Estimated by a model fitted to DFT

formula & theory & remark & result \\
\hline
Pb(001) on Ni2B(101) (CuAl2 structure) & ML-predicted r2SCAN+rVV10 & this method has passed no lab check, and failed one on pairs that react & separation work 2.23 J m⁻² \\
I4/mmm In(101) on P-3m1 Ni2In3(10-10) & ML-predicted r2SCAN+rVV10 & - & ideal work of separation (W$_{sep}$) 1.94 J m⁻² \\
TiRu(110) on top of CsAuCl$_{3}$(112) & ML-predicted r2SCAN+rVV10 & this method failed a lab check: work of separation & ideal work of separation (W$_{sep}$) 2.48 J m⁻² \\
TiAl(101) deposited on NaTaO$_{3}$(010) & ML-predicted r2SCAN+rVV10 & this method failed a lab check: a work of adhesion's change between two substrates & separation work 0.96 J m⁻² \\
W(110) deposited on Bi$_{2}$O$_{3}$(010) & ML-predicted r2SCAN+rVV10 & this method failed a lab check: a work of adhesion's change between two substrates & separation work 1.68 J m⁻² \\
SrCO$_{3}$(101) on top of BP(100) & ML-predicted r2SCAN+rVV10 & - & ideal work of separation (W$_{sep}$) 0.89 J m⁻² \\
Pnma CoB(210) on Pnma Ir2Si(001) & ML-predicted r2SCAN+rVV10 & - & ideal work of separation (W$_{sep}$) 3.78 J m⁻² \\
ZrGe(001) on top of AgAlSe$_{2}$(101) & ML-predicted r2SCAN+rVV10 & this method failed a lab check: work of separation & ideal work of separation (W$_{sep}$) 1.16 J m⁻² \\